Machine-learning estimates, not calculations

[ML-r2SCAN+rVV10] Co(111) (Fm-3m) on a NiSi(011) (Pnma) substrate: work of separation = 3.4 J/m²
[ML-r2SCAN+rVV10] ZrGe(010) (Pnma) on a ScB12(110) (Fm-3m) substrate: work of separation = 3.3 J/m²
[ML-r2SCAN+rVV10] MoB(001) (I41/amd) on a LaMg3(110) (Fm-3m) substrate: work of separation = 2.9 J/m²
[ML-r2SCAN+rVV10] Fm-3m Ag(111) on Cmcm BaPdS2(010) (remark: this method failed a lab check: work of separation): work of separation = 0.8 J/m²
[ML-r2SCAN+rVV10] NdGa2(10-12) (P6/mmm) on a GaS(0001) (P63/mmc) substrate (remark: this method failed a lab check: work of separation): work of separation = 0.8 J/m²
[ML-r2SCAN+rVV10] Pm-3m ScPt(111) on Fm-3m Pd(111): work of separation = 3.8 J/m²
[ML-r2SCAN+rVV10] Pm-3m FeRh(110) on P-3m1 TiSe2(0001): work of separation = 1.5 J/m²
[ML-r2SCAN+rVV10] TiAl(001) (P4/mmm) on a Co2MnAl(100) (Fm-3m) substrate: work of separation = 5.7 J/m²
[ML-r2SCAN+rVV10] Mo2GaC(0001) (P63/mmc) on a TiIr3(110) (Pm-3m) substrate: work of separation = 5.8 J/m²
[ML-r2SCAN+rVV10] Pnma LaLuO3(001) on I4/mmm SnF4(001): work of separation = 0.9 J/m²
[ML-r2SCAN+rVV10] Ir3Si(110) (I4/mcm) on a W(110) (Im-3m) substrate: work of separation = 6.7 J/m²
[ML-r2SCAN+rVV10] TaB2(10-11) (P6/mmm) on a CuI(110) (F-43m) substrate (remark: this method failed a lab check: work of separation): work of separation = 1 J/m²
[ML-r2SCAN+rVV10] ZrTe5(010) (Cmcm) on a LiPd(10-10) (P-6m2) substrate: work of separation = 1.4 J/m²
[ML-r2SCAN+rVV10] Fd-3m ZrW2(110) on P63/mmc Nb2AlC(0001): work of separation = 4.8 J/m²
[ML-r2SCAN+rVV10] Cmmm BiTi8O7(010) on Fddd TiSi2(111): work of separation = 1.4 J/m²
[ML-r2SCAN+rVV10] Cu3Ge(100) (Pmmn) on a TaB(010) (Cmcm) substrate: work of separation = 3.9 J/m²
[ML-r2SCAN+rVV10] Pb(001) on IrO2(101) (rutile structure) (remark: this method has passed no lab check, and failed one on pairs that react): work of separation = 1.7 J/m²
[ML-r2SCAN+rVV10] BaPd(010) (Cmcm) on a LaZn5(0001) (P6/mmm) substrate: work of separation = 1.6 J/m²
[ML-r2SCAN+rVV10] interface between Cu(111) and Mg-terminated MgB2(0001) (remark: this method has passed no lab check, and failed one on pairs that react): work of separation = 2.8 J/m²
[ML-r2SCAN+rVV10] Pm-3m ZrRh3(111) on P212121 BaSiO3(001) (remark: this method failed a lab check: work of separation): work of separation = 1.4 J/m²
[ML-r2SCAN+rVV10] Ti3Se4(10-10) (P63/m) on a LaMg(110) (Pm-3m) substrate: work of separation = 1.6 J/m²
[ML-r2SCAN+rVV10] GaF3(01-12) (R-3c) on a KH(100) (Fm-3m) substrate: work of separation = 0.5 J/m²
[ML-r2SCAN+rVV10] Fd-3m TiW(111) [bcc (111)] on F-43m CdTe(111)B (remark: this method failed a lab check: work of separation): work of separation = 2.1 J/m²
[ML-r2SCAN+rVV10] Nb(110) (Im-3m) on an Au(100) (Fm-3m) substrate: work of separation = 3.9 J/m²